A fitted model's guesses for materials that may not exist (not simulated directly):

YCu2Al in Fm-3m / ML-r2SCAN / absolute DOS spin polarization at EF: 7.0 %
Mn5S4 in I4/m / ML-r2SCAN / absolute DOS spin polarization at EF: 0.1 %
AlCu2Zn in Pmma / ML-r²SCAN+rVV10 / absolute DOS spin polarization at EF: 4.0 %
C2CeHf2P in P4/nmm / ML-r2SCAN / absolute DOS spin polarization at EF: 2.2 %